Surrogate-model predictions

## TaSi2 (11−21)/Nb (110) interface
estimated r2SCAN+rVV10 results
remark: this method has passed no lab check, and failed one on pairs that react
work of separation: 4.17 J/m²

## Pm-3m FeCo (110) deposited on P6_3/mmc Ru2B3 (10-11)
estimated r2SCAN+rVV10 results
work of separation: 4.67 J/m²

## Cmcm Sr2Ta2O7 (010) deposited on Fd-3m Ge (110)
estimated r2SCAN+rVV10 results
work of separation: 0.68 J/m²

## Pbam Y4C5 (110) deposited on Fm-3m Rh (110)
estimated r2SCAN+rVV10 results
work of separation: 3.48 J/m²